Estimates for ideal, clean interfaces

cubic Al(111) on orthorhombic PtSi(100) by ML-predicted r2SCAN+rVV10 -> work of separation 2.4 J/m²
hexagonal Hf(101̄0) on tetragonal ZrGeO₄(001) by ML-predicted r2SCAN+rVV10 (remark: this method failed a lab check: work of separation) -> work of separation 3.48 J/m²
orthorhombic Li₂PdO₂(011) on rhombohedral ZnTiO₃(101̄4) by ML-predicted r2SCAN+rVV10 -> work of separation 0.78 J/m²
hexagonal Mn₅Ge₃(101̄0) on orthorhombic Mo₂C(010) by ML-predicted r2SCAN+rVV10 -> work of separation 3.45 J/m²